Estimates, from a fitted model

# ML-estimated Debye temperature [K]; ML-estimated thermal conductivity [W m⁻¹ K⁻¹]; ML-estimated formation energy [eV atom⁻¹]; ML-estimated α_L [ppm/K]
Fe7.5Rh1.5S8: 333 2.26 -0.56 14
tetragonal Zr0.99Zn0.01As1.58S0.39 (P4/nmm): 373 6.5 -1.13 11
Pd0.2Rh0.8: 441 113 0.02 9
W5SnB2: 368 19.5 -0.13 6.7
Ag2HgBr4: 92.3 0.318 -0.56 21
OsC4Cl1.98Br0.02O4: 181 2.95 -0.72 25
HoOTe: 238 19.7 -2.56 13
CoBa2Ge3: 216 1.06 -0.55 15
LiNiAs: 307 12.1 -0.52 19
H1.4Pt0.6: 247 28.3 0.07 17
Mn0.8Be0.2: 498 15.1 -0.10 16
Pb0.9Sn0.1Se0.89Te0.11: 177 0.94 -0.47 20
BaCrSe3: 204 0.67 -1.31 15
NiPRh: 399 21.8 -0.67 12
Cu4LuS: 267 28.2 -0.51 14
K0.38Ag0.57Ni1.86Se2: 194 4.07 -0.39 21
MgGe6Si6: 423 11.4 -0.01 5.6
Ta0.3Ru1.7: 452 32.5 -0.14 7.4
Ni4PtHf2As4: 281 4.42 -0.68 12
GdSAs: 319 2.46 -1.70 13
Au0.58Pt0.42Te2: 185 1.42 -0.16 13
Mg9Rh2K: 321 24.0 -0.20 20
Co12La2As7: 371 2.07 -0.49 14
TiNiPbO4: 346 1.85 -2.12 10